# Learned estimates of DFT results for materials that may not exist

Within ML-r2SCAN+rVV10 with HSE06 band edges, a bismuth(0001) coating on zircon-type yttrium phosphate (100) is found to have an n-type Schottky barrier of 3.52 eV.
a palladium(111) coating on alumina(100) (β-gallia type) was studied in ML-r2SCAN+rVV10 with HSE06 band edges, where its n-type Schottky barrier equals 3.27 eV.
an indium(101) coating on germanium dioxide (100) (rutile type) was studied in ML-r2SCAN+rVV10 with HSE06 band edges, where its n-type Schottky barrier equals -0.34 eV.
Ag(001) on YF3(010) (β-YF3 structure) was studied in ML-r2SCAN+rVV10 with HSE06 band edges, where its n-type Schottky barrier equals 3.53 eV.